Sr3TaSb3O (Pnma) / ML-r²SCAN+rVV10 / electron band mass: 0.81 m0
Ba3YGa2O9 (Cm) / ML-r²SCAN+U / electron band mass: 6.3 m0
Bi1 Ca4 Se2 (P3) / ML-r²SCAN+rVV10 / electron band mass: 0.56 m0
Cl6 Mg2 Mn1 (P-31m) / ML-r²SCAN+rVV10 / electron band mass: 6.5 m0
Na2ZrGeS4 (I-42m) / ML-r²SCAN+rVV10 / electron band mass: 0.71 m0
Ca4CdHgO10 (Cmcm) / ML-DFT (r2SCAN) / electron band mass: 1.78 m0
MgPt2S4 (P21/m) / ML-DFT (r2SCAN) / electron band mass: 0.55 m0
C12H14Cl2O5S (P-1) / ML-r²SCAN+rVV10 / electron band mass: 7.9 m0
ZnIn4ReSiN8F (C2/m) / ML-DFT (r2SCAN) / electron band mass: 0.57 m0
K4 S9 Te9 (P-1) / ML-DFT (r2SCAN) / electron band mass: 1.01 m0
As1 Cd2 S6 Y1 (Cmc21) / ML-DFT (r2SCAN) / electron band mass: 0.79 m0
Ca1 Cl2 Fe1 I2 (P1) / ML-r²SCAN+U+rVV10 / electron band mass: 14.7 m0
Fr3 Rb1 Sn2 Te8 Zn2 (P-31m) / ML-r²SCAN+rVV10 / electron band mass: 0.39 m0
Ag2 S2 Se1 Zr1 (C2/m) / ML-DFT (r2SCAN) / electron band mass: 1.15 m0
S9 Sb1 Sc4 Y1 (I-4m2) / ML-DFT (r2SCAN) / electron band mass: 0.77 m0
C3 K1 N5 O4 (P21/c) / ML-DFT (r2SCAN) / electron band mass: 9.6 m0
C5H4O2N2 (P21/m) / ML-r²SCAN+rVV10 / electron band mass: 3.5 m0
Li1 Ra1 S3 Sb1 (Pbam) / ML-r²SCAN+rVV10 / electron band mass: 0.61 m0
Ce1 F8 Na2 Sr1 (I-4m2) / ML-DFT (r2SCAN) / electron band mass: 46 m0
Ca2P2O5 (Pnma) / ML-DFT (r2SCAN) / electron band mass: 1.32 m0
Rb3La3USe8 (R-3m) / ML-r²SCAN+rVV10 / electron band mass: 5.6 m0
Na2PuS3 (C2/m) / ML-DFT (r2SCAN) / electron band mass: 12.7 m0
As4 N7 Rb1 (Pnma) / ML-DFT (r2SCAN) / electron band mass: 0.45 m0
strontium hafnium sulfide (R-3c) / ML-DFT (r2SCAN) / electron band mass: 0.45 m0